Crystal  Symmetry  System  Theory  Remark  Result
BaAl2Sb2O7  R32  La on Ba's site, in the growth that favours it most  ML-r2SCAN with HSE06 band edges  further charges may be stable  defect formation energy at mid-gap 1.0 eV
MgTiO3  R-3, rhombohedral  niobium substituting for titanium, optimal growth conditions for forming the defect  ML-r2SCAN with HSE06 band edges  further charges may be stable  defect formation energy at mid-gap -0.7 eV
NbON  P21/c, monoclinic  aluminum in an interstitial position  an ML model of the study of a defect (r2SCAN, against HSE06's band edges)  further charges may be stable  defect formation energy E_f (EF at midgap, most favorable chemical potentials) 1.1 eV
ordered Ge0.75Sn0.25  P-4m2, tetragonal  hydrogen in an interstitial position  an ML model of the study of a defect (r2SCAN, against HSE06's band edges)  further charges may be stable  defect formation energy E_f (EF at midgap, most favorable chemical potentials) 1.6 eV
Ca2HfO4  Pbam  W on Hf's site  an ML model of the study of a defect (r2SCAN, against HSE06's band edges)  further charges may be stable  defect formation energy E_f (EF at midgap, most favorable chemical potentials) 0.6 eV
MgZnSi2As4  I-4, tetragonal  zinc monovacancy, optimal growth conditions for forming the defect  ML-r2SCAN+rVV10 with HSE06 band edges  further charges may be stable  defect formation energy at mid-gap 1.3 eV
Rb2Na2IrO4  P21/c, monoclinic  lead substituting for rubidium, optimal growth conditions for forming the defect  ML-r2SCAN with HSE06 band edges  further charges may be stable  defect formation energy at mid-gap 0.7 eV
KCu2NbSe4  Ama2, orthorhombic  hydrogen in an interstitial position, optimal growth conditions for forming the defect  ML-r2SCAN+rVV10 with HSE06 band edges  further charges may be stable  defect formation energy at mid-gap 1.8 eV
ZnO  P63mc  F on O's site  an ML model of the study of a defect (r2SCAN, against HSE06's band edges)  further charges may be stable  defect formation energy E_f (EF at midgap, most favorable chemical potentials) -0.7 eV
AlTaO4  C2/m, monoclinic  hafnium substituting for tantalum, optimal growth conditions for forming the defect  ML-r2SCAN with HSE06 band edges  further charges may be stable  defect formation energy at mid-gap 0.3 eV
TiGe2O6  C2/c, monoclinic  nitrogen substituting for oxygen, optimal growth conditions for forming the defect  ML-r2SCAN with HSE06 band edges  further charges may be stable  defect formation energy at mid-gap 2.8 eV
InGeSiAs  I212121, orthorhombic  germanium monovacancy, optimal growth conditions for forming the defect  ML-r2SCAN+rVV10 with HSE06 band edges  further charges may be stable  defect formation energy at mid-gap 1.9 eV
SrZn(CO3)2  R-3, rhombohedral  strontium monovacancy, optimal growth conditions for forming the defect  ML-r2SCAN with HSE06 band edges  further charges may be stable  defect formation energy at mid-gap 0.1 eV
Y2GeTe4  C2/m, monoclinic  tellurium self-interstitial, optimal growth conditions for forming the defect  ML-r2SCAN+rVV10 with HSE06 band edges  further charges may be stable  defect formation energy at mid-gap 1.5 eV
YVO4  I41/amd, tetragonal  chlorine substituting for oxygen, optimal growth conditions for forming the defect  ML-r2SCAN with HSE06 band edges  further charges may be stable  defect formation energy at mid-gap 1.1 eV
HfSe2  P-3m1  interstitial Ag, in the growth that favours it most  ML-r2SCAN+rVV10 with HSE06 band edges  further charges may be stable  defect formation energy at mid-gap 0.0 eV